Calculated results with some random noise added

According to approximate HSE06, Zr_Ga + V_Ga complex in charge state -2 in Ga2O3 (β-phase) (remark: r2SCAN's barrier changed by -0.36 eV from the smaller supercell to the larger, so it may not be converged in the cell's size) has a kinetic barrier to long-range diffusion (along [0 1 0]) of 2.33 eV.
According to approximate r2SCAN, the +2 state of Mg in interstitial configuration in silicon has an energy barrier for diffusion (excluding formation) (in all three dimensions) of 1.13 eV.
At the approximate r2SCAN level, interstitial Cu atoms [+1] in LaAlO3 (rhombohedral) shows an activation energy for migration (in all three dimensions) of 0.88 eV.
According to approximate r2SCAN, interstitial Si diffusion in ZnS (F-43m) (zinc-blende, charge +4) (remark: In r2SCAN a form with the displaced host atom further from the guest, or the host further rearranged, lies up to 0.5 eV below the lowest compact form) has a long-range migration barrier (in all three dimensions) of 1.9 eV.
According to approximate r2SCAN, Al migration by the interstitial mechanism in SnO2 (P42/mnm) (rutile, charge +3) has a migration barrier (along [0 0 1]) of 0.29 eV.
According to approximate r2SCAN, the 0 state of interstitial Ni atoms in zircon, ZrSiO4 has a migration barrier (along [0 0 1]) of 0.26 eV.
According to approximate HSE06, B migration by the interstitial mechanism in SiGe (F-43m) (ordered zinc-blende, charge +1) has a migration barrier (in all three dimensions) of 0.97 eV.
According to approximate HSE06, interstitial N diffusion in InGaAs2 (P-4m2) (ordered zinc-blende, charge 0, unpaired electrons: 1) (remark: In r2SCAN, at the highest saddle, a mostly filled level lies 0.45 eV above the host's conduction edge, so with that method's gap the defect may not hold this charge there) has a diffusion barrier (within the (0 0 1) plane) of 0.86 eV.
According to approximate r2SCAN, vacancy-mediated C diffusion in La2O3 (P-3m1) (hexagonal, on O's site, paired with a vacancy of O, charge 0) has a diffusion barrier (within the (0 0 1) plane) of 0.49 eV.
At the approximate r2SCAN level, Mn_int^0 in BN (hexagonal, unpaired electrons: 3) shows an activation energy for migration (within the (0 0 1) plane) of 0.52 eV.
According to approximate r2SCAN, the +3 state of Cr in interstitial configuration in BeO (wurtzite, unpaired electrons: 3) has a migration energy (within the (0 0 1) plane) of 2.43 eV.
At the approximate r2SCAN level, In interstitial in the +3 charge state in garnet Y3Al5O12 shows a migration barrier (in all three dimensions) of 1 eV.
At the approximate HSE06 level, the +1 state of interstitial Fe in zinc-blende AlAs (unpaired electrons: 3) shows a rate-limiting migration barrier (in all three dimensions) of 0.45 eV.
At the approximate HSE06 level, diffusing Ru interstitials in charge state 0 in GaAs (F-43m) (zinc-blende, unpaired electrons: 2) (remark: The search reached its limit of time before it had tried every likely hop, so a lower path is likelier than usual) shows a migration enthalpy (in all three dimensions) of 1.04 eV.
At the approximate HSE06 level, migration of interstitial Ru in In2O3 (Ia-3) (bixbyite, charge +2) (remark: At the highest saddle the closed shell isn't the lowest electronic state; If the spin changes on the way, to 2 unpaired electrons, the barrier in r2SCAN could be as low as 2.16 eV) shows a migration barrier (in all three dimensions) of 2.89 eV.
At the approximate r2SCAN level, interstitially diffusing Ag carrying total charge +1 in SiO2 (α-quartz) shows a migration enthalpy (along [0 0 1]) of 0.16 eV.
At the approximate r2SCAN level, Sn hopping via vacancies in TaN (P-6m2) (WC-type, on Ta's site, paired with a vacancy of Ta) shows a diffusion barrier (at least along [0 0 1]) of 4.34 eV.
At the approximate HSE06 level, substitutional Al on the Ga sublattice diffusing with a Ga vacancy in charge state -3 in GaP (F-43m) (zinc-blende) shows a long-range migration barrier (in all three dimensions) of 2.76 eV.
According to approximate r2SCAN, the interstitial Ca atom [+2] in rock-salt MgO (remark: r2SCAN's barrier changed by -0.37 eV from the smaller supercell to the larger, so it may not be converged in the cell's size; In r2SCAN a form with the displaced host atom further from the guest, or the host further rearranged, lies up to 0.2 eV below the lowest compact form) has a diffusion barrier (in all three dimensions) of 2.02 eV.
According to approximate HSE06, Pt interstitial in the 0 charge state in HfSiO4 (I41/amd) (zircon-type) has a migration barrier (along [0 0 1]) of 1.43 eV.
According to approximate r2SCAN, interstitial As with charge +3 in CaF2 (fluorite-type) (remark: 3 of the search's elastic bands or relaxations gave no result, which could hide a lower path; r2SCAN's barrier changed by -0.37 eV from the smaller supercell to the larger, so it may not be converged in the cell's size; The lowest form's or the saddle's largest moves, in the smaller cell and then in HSE06, add up to over 0.8 Å, so HSE06's value is less sure) has a rate-limiting migration barrier (in all three dimensions) of 2.53 eV.
According to approximate r2SCAN, vanadium migration by the interstitial mechanism in SnO (P4/nmm) (tetragonal, charge +2, unpaired electrons: 3) has a migration energy for two-dimensional diffusion in the (0 0 1) plane of 1.61 eV.
At the approximate r2SCAN level, migration of interstitial hydrogen in ZrO2 (P21/c) (monoclinic, charge +1) shows a diffusion barrier (within the (1 0 0) plane) of 0.59 eV.
At the approximate HSE06 level, Sn on interstitial sites in charge state +2 in C (Fd-3m) (diamond-cubic) (remark: r2SCAN's barrier changed by -0.55 eV from the smaller supercell to the larger, so it may not be converged in the cell's size; In r2SCAN a form with the displaced host atom further from the guest, or the host further rearranged, lies up to 0.5 eV below the lowest compact form) shows a migration barrier (in all three dimensions) of 3.84 eV.